Machine-learning estimates, not calculations

When a Cd(Hf)-C(O) pair in monoclinic HfO2 is calculated with ML-estimated DFT-HSE06, the binding energy Eb (isolated defects minus complex) for C(O)•••••• + Cd(Hf)′′ -> (C(O)-Cd(Hf))•••• is 3.7 eV.